Surrogate-model predictions

crystal  system  method  remark  transition level ε(4+/2+) measured from the VBM [eV]
ferroelectric orthorhombic HfO2  vanadium at an interstitial site adjacent to a substitutional N impurity at the O site  surrogate hybrid DFT (HSE06)  shallow levels aren't counted  1.24